β-In0.25Ga1.75O3/β-Al0.75Ga1.25O3 on β-Al0.75In0.25GaO3(−201) / an ML model of a dielectric-dependent hybrid with spin–orbit coupling (remark: this method failed a lab check) / hole barrier from the first layer into the second layer 0.24 eV
Ba$_{0.5}$Ca$_{0.5}$HfO$_3$/Y$_{0.5}$Bi$_{0.5}$Al$_{0.25}$Sc$_{0.75}$O$_3$ heterostructure on a (001) PbZr$_{0.5}$Hf$_{0.5}$O$_3$ substrate / an ML model of a dielectric-dependent hybrid with spin–orbit coupling (remark: this method failed a lab check) / hole barrier from the first layer into the second layer -1.29 eV
β-Al$_{1.25}$In$_{0.25}$Ga$_{0.5}$O$_3$/β-(Al$_{0.75}$In$_{0.25}$)$_2$O$_3$ heterostructure on a ($\bar{2}$01) β-Al$_{0.25}$Ga$_{1.75}$O$_3$ substrate / an ML model of a dielectric-dependent hybrid with spin–orbit coupling (remark: this method failed a lab check) / hole barrier from the first layer into the second layer -0.09 eV
β-In0.25Ga1.75O3/β-Al0.75Ga1.25O3 on β-In0.25Ga1.75O3(010) / an ML model of a dielectric-dependent hybrid with spin–orbit coupling (remark: this method failed a lab check) / hole barrier from the first layer into the second layer -0.08 eV
BaTiO$_3$/NaSbO$_3$ heterostructure on a (001) SrTiO$_3$ substrate / an ML model of a dielectric-dependent hybrid with spin–orbit coupling (remark: this method failed a lab check) / hole barrier from the first layer into the second layer 1.14 eV
NaSbO$_3$/LaScO$_3$ heterostructure on a (001) SrTiO$_3$ substrate / an ML model of a dielectric-dependent hybrid with spin–orbit coupling (remark: this method failed a lab check) / hole barrier from the first layer into the second layer -0.92 eV
β-Ga$_2$O$_3$/β-AlGaO$_3$ heterostructure on a (001) β-Al$_{0.25}$Ga$_{1.75}$O$_3$ substrate / an ML model of a dielectric-dependent hybrid with spin–orbit coupling (remark: this method failed a lab check) / hole barrier from the first layer into the second layer 0.11 eV
SrZrO3/LaGaO3 on SrSnO3(001) / an ML model of a dielectric-dependent hybrid with spin–orbit coupling (remark: this method failed a lab check) / hole barrier from the first layer into the second layer -0.52 eV
BiLuO$_3$/PbHfO$_3$ heterostructure on a (001) Ba$_{0.5}$Sr$_{0.5}$HfO$_3$ substrate / an ML model of a dielectric-dependent hybrid with spin–orbit coupling (remark: this method failed a lab check) / hole barrier from the first layer into the second layer 0.14 eV
NaSbO$_3$/Na$_{0.5}$Ag$_{0.5}$TaO$_3$ heterostructure on a (001) SrTiO$_3$ substrate / an ML model of a dielectric-dependent hybrid with spin–orbit coupling (remark: this method failed a lab check) / hole barrier from the first layer into the second layer -1.29 eV
β-In0.5Ga1.5O3/β-Ga2O3 on β-Al0.5Ga1.5O3(010) / an ML model of a dielectric-dependent hybrid with spin–orbit coupling (remark: this method failed a lab check) / hole barrier from the first layer into the second layer 0.09 eV
β-Sc2O3/β-Al0.5Ga1.5O3 on β-Al1.5In0.5O3(−201) / an ML model of a dielectric-dependent hybrid with spin–orbit coupling (remark: this method failed a lab check) / hole barrier from the first layer into the second layer 0.06 eV